- Cu1 F8 Sr3 in Pm-3m, substitutional lanthanum on the copper site (La_Cu), in the growth limit that most favours this defect: ML-r2SCAN with HSE06 band edges (remark: further charges may be stable) formation energy for EF in the middle of the band gap 1.51 eV
- Cr2 Li2 O7 in P-1, substitutional fluorine on the oxygen site (F_O), in the growth limit that most favours this defect: ML-r2SCAN with HSE06 band edges (remark: further charges may be stable) formation energy for EF in the middle of the band gap 0.44 eV
- Ba1 O6 Y2 Zr1 in R3, substitutional holmium on the zirconium site (Ho_Zr), in the growth limit that most favours this defect: ML-r2SCAN with HSE06 band edges (remark: further charges may be stable) formation energy for EF in the middle of the band gap -0.42 eV
- Li8 N2 Se1 in I41md, substitutional iron on the lithium site (Fe_Li), in the growth limit that most favours this defect: ML-r2SCAN with HSE06 band edges (remark: further charges may be stable) formation energy for EF in the middle of the band gap 1.02 eV
- Cu2 Ge1 S2 Se1 in Cmc21, substitutional phosphorus on the sulfur site (P_S), in the growth limit that most favours this defect: ML-r2SCAN+rVV10 with HSE06 band edges (remark: further charges may be stable) formation energy for EF in the middle of the band gap 0.72 eV
- As1 Ga1 Se1 Si1 in P-3m1, substitutional fluorine on the selenium site (F_Se), in the growth limit that most favours this defect: ML-r2SCAN+rVV10 with HSE06 band edges (remark: further charges may be stable) formation energy for EF in the middle of the band gap 1.75 eV
- Ag1 Ba1 F1 Te1 in P4/nmm, fluorine vacancy (V_F), in the growth limit that most favours this defect: ML-r2SCAN+rVV10 with HSE06 band edges (remark: further charges may be stable) formation energy for EF in the middle of the band gap 1.65 eV
- Se3 Si2 in P-1, substitutional nitrogen on the selenium site (N_Se), in the growth limit that most favours this defect: ML-r2SCAN+rVV10 with HSE06 band edges (remark: further charges may be stable) formation energy for EF in the middle of the band gap 1.81 eV
- B1 In1 S3 in Pnma, antisite boron on the indium sublattice (B_In), in the growth limit that most favours this defect: ML-r2SCAN+rVV10 with HSE06 band edges (remark: further charges may be stable) formation energy for EF in the middle of the band gap 1.17 eV
- Cd1 N2 Si1 in Pna21, substitutional palladium on the silicon site (Pd_Si): an ML model of the study of a defect (r2SCAN, against HSE06's band edges) (remark: further charges may be stable) defect formation energy at mid-gap under the most favorable growth conditions 6.84 eV
- Cl1 O1 Sc1 in Pmmn, substitutional selenium on the chlorine site (Se_Cl), in the growth limit that most favours this defect: ML-r2SCAN+rVV10 with HSE06 band edges (remark: further charges may be stable) formation energy for EF in the middle of the band gap 1.33 eV
- Ge7 Hg3 K2 P14 Zn3 in P1, phosphorus self-interstitial (P_i): an ML model of the study of a defect (r2SCAN, against HSE06's band edges) (remark: further charges may be stable) defect formation energy at mid-gap under the most favorable growth conditions 1.95 eV
- Be1 Hg1 S2 in Pna21, substitutional lanthanum on the mercury site (La_Hg), in the growth limit that most favours this defect: ML-r2SCAN with HSE06 band edges (remark: further charges may be stable) formation energy for EF in the middle of the band gap 1.36 eV
- Se3 Y2 in Fddd, substitutional hafnium on the yttrium site (Hf_Y), in the growth limit that most favours this defect: ML-r2SCAN+rVV10 with HSE06 band edges (remark: further charges may be stable) formation energy for EF in the middle of the band gap -0.54 eV
- Al6 Ge5 in R-3c, substitutional nitrogen on the germanium site (N_Ge), in the growth limit that most favours this defect: ML-r2SCAN with HSE06 band edges (remark: further charges may be stable) formation energy for EF in the middle of the band gap 3.39 eV
- Br1 Lu1 O4 W1 in P4/nmm, substitutional rubidium on the bromine site (Rb_Br), in the growth limit that most favours this defect: ML-r2SCAN with HSE06 band edges (remark: further charges may be stable) formation energy for EF in the middle of the band gap 2.12 eV